crystal; symmetry; method; reflectance (650 nm) [%]
tetragonal ZnAuPt6; P4/mmm; ML-r2SCAN meta-GGA; 71.8
orthorhombic AlFe2Cu2Sr; Cmcm; ML-r2SCAN meta-GGA; 56.5